Estimated by a model fitted to DFT

surrogate r²SCAN+rVV10 gives P42/mnm Bi2MgO6(100) on R-3m NaHF2(01-12) a work of separation of 0.9 J/m².
surrogate r²SCAN+rVV10 predicts that Pm-3m SrHg(110) on Im-3m Ta(110) has a work of separation of 2.1 J/m².
surrogate r²SCAN+rVV10 predicts that P6̄m2 zirconium monotelluride (101̄0) on Fm3̄m copper(100) has a work of separation of 1.2 J/m².
surrogate r²SCAN+rVV10 gives P6₃/m Nb₃Se₄(101̄0) on Fm3̄m lanthanum monotelluride (100) a work of separation of 1 J/m².
surrogate r²SCAN+rVV10 gives I4/mcm cobalt distannide (110) on Im3̄m lithium(110) a work of separation of 1.9 J/m².
surrogate r²SCAN+rVV10 predicts that I4/mcm ditantalum boride (101) on Fm3̄m platinum(110) has a work of separation of 7.1 J/m².
surrogate r²SCAN+rVV10 predicts that Pm-3m LaSn3(100) on Fm-3m LaSe(100) has a work of separation of 1.4 J/m².
surrogate r²SCAN+rVV10 predicts that P4₂/ncm gold(I) bromide (001) on P6₃/mmc potassium arsenide (0001) has a work of separation of 0.7 J/m².